Task: estimate the ML-r2SCAN with HSE06 band edges result for Al on C's site in SiC in R3m (remark: further charges may be stable).
Answer: (+1/0) thermodynamic transition level above the valence band edge 1.47 eV

Task: estimate the ML-r2SCAN+rVV10 result for amorphous Si-Nb-Sb (42 at.% Nb and 8 at.% Sb, balance Si) (remark: a learned potential made the glass).
Answer: Young's modulus of elasticity 152 GPa

Task: estimate the ML-r2SCAN+U result for monoclinic FeMnF5 in C2/c.
Answer: average electron effective mass 11.2 m_e

Task: estimate the ML-DFT-r2SCAN result for tetragonal BaSb4V5 in P4/mmm.
Answer: modulus of rigidity (G) 30.7 GPa

Task: estimate the ML-DFT-r2SCAN result for Nb/Y site exchange in monoclinic NbYO4 in P2/c (charge: 0).
Answer: antisite pair formation energy (nearby sites) 2.57 eV

Q: What does ML-r2SCAN+rVV10 with HSE06 band edges give for orthorhombic Ca2SnO4(010) with a hexagonal CdS(10-10) overlayer?
A: The valence band offset of CdS with respect to Ca2SnO4 is 1.23 eV.

Task: estimate the ML-DFT-r2SCAN result for monoclinic Hf4Cr3Li2Si3O24 in C2 (remark: without LO-TO splitting).
Answer: highest optical phonon frequency at Γ 1109 cm-1

Q: What does ML-r2SCAN+rVV10 give for orthorhombic GaSc2(103) in Pnma?
A: The E_vac − E_F is 3.65 eV.

Q: What does ML-DFT-r2SCAN give for triclinic Ag2Ti2Ca2NF11 in P-1?
A: The modulus of rigidity (G) is 20.3 GPa.

Task: estimate the ML-r2SCAN with HSE06's shift result for amorphous SiLaON (32.3 at.% Si, 4.4 at.% La, 47.5 at.% O and 15.8 at.% N) (remark: a learned potential made the glass; this method failed a lab check).
Answer: estimated Tauc band gap 5.42 eV

Q: What does ML-r2SCAN+rVV10 give for triclinic OsAc6I10 in P1?
A: The hole effective mass is 3.06 m_e.

Q: What does ML-RPBE give for trigonal BiHg12Ba2Sb(0001) in P-3m1?
A: The RPBE adsorption energy of N is 1.99 eV.

Task: estimate the ML-DFT-r2SCAN result for orthorhombic GaRhCe in Pnma.
Answer: B_0 100 GPa

Q: What does ML-DFT-HSE06 give for monoclinic Ca3B4O9 in P2_1/c?
A: The estimated band gap is 7.02 eV.

Q: What does ML-r2SCAN+rVV10 give for the Mo(110)/1L PdSe2 contact?
A: The work per unit area to rigidly separate the interface is 4.63 J/m2.

Q: What does ML-r2SCAN+rVV10 with HSE06 band edges give for orthorhombic Zn2SnO4(001) [spinel (100)] with a tetragonal Bi2O2Se(101) overlayer?
A: The valence band offset of Bi2O2Se with respect to Zn2SnO4 is 1.19 eV.

Task: estimate the ML-DFT-r2SCAN result for monoclinic Be6CaGe3TeS12(001) in P2_1/c.
Answer: γ_surf 0.50 J/m2

Task: estimate the ML-r2SCAN+rVV10 result for monolayer PbI2 on Pt(100).
Answer: work per unit area to rigidly separate the interface 1.54 J/m2

Q: What does ML-DFT-r2SCAN give for Cr/Pd site exchange in orthorhombic Cr4Pd4La3 in Immm (charge: 0)?
A: The antisite pair formation energy (nearby sites) is 0.74 eV.

Q: What does ML-r2SCAN, quasi-harmonic to first order give for tetragonal Co4ThLaB4 in P4/mmm?
A: The α_V/3 at 300 K (r2SCAN) is 7.2 ppm/°C.

Task: estimate the ML-r2SCAN+rVV10 with HSE06 band edges result for monoclinic Nb2O5(100) with an orthorhombic GeF2(100) overlayer.
Answer: valence band offset of GeF2 with respect to Nb2O5 1.69 eV

Q: What does ML-DFT-r2SCAN give for amorphous Co-B-Zr (18 at.% B and 4 at.% Zr, balance Co) (remark: a learned potential made the glass)?
A: The mass density ρ_m is 8.33 g cm⁻³.

Task: estimate the ML-HSE06 with spin–orbit coupling result for the MgTe0.125Se0.875–Al0.1875In0.8125As heterointerface, coherently strained to (001)-oriented In0.625Al0.375As (remark: this method failed a lab check).
Answer: conduction band offset of In0.8125Al0.1875As with respect to MgSe0.875Te0.125 -0.96 eV

Q: What does ML-r2SCAN on a learned potential's paths give for Li vacancy hopping in beta-ErLiO2 (ion charge: 3, path: the easiest)?
A: The migration energy barrier is 0.73 eV.